Estimates from a network trained on simulations for possibly hypothetical materials

ML-HSE06 hybrid DFT run on Ca4OF6 (space group Pm-3n, No. 223) finished: estimated bandgap = 6.43 eV
ML-HSE06 hybrid DFT run on Zn12Sn5Si7N24 (space group P1, No. 1) finished: estimated bandgap = 2.98 eV
ML-HSE06 hybrid DFT run on SrMgGe3O8 (space group P6_3mc, No. 186) finished: estimated bandgap = 4.86 eV
ML-HSE06 hybrid DFT run on Hg2CdZnS4 (space group Pmn2_1, No. 31) finished: estimated bandgap = 1.46 eV